Surrogate-model predictions

α-Al2O3, Ge in place of one Al atom next to Re at an Al site by estimated HSE06 => fixed-charge binding energy for Ge_Al(-1) + Re_Al(0) → Ge_Al–Re_Al(-1) 0.6 eV